A fitted model's guesses for real and hypothetical materials (not first-principles results).

Crystal, Symmetry, Functional, Static dielectric constant
HeAs2O3, Fd-3m, ML-r2SCAN meta-GGA, 7
Y3CdAlS7, P63, ML-r2SCAN and HSE06, 16